Learned estimates of DFT results for real and hypothetical materials.

Calculations on W(110) on PbWO4(001) (scheelite structure) with ML-r2SCAN+rVV10 (remark: this method failed a lab check) yield a work of interfacial separation per unit area of 1.5 J/m^2.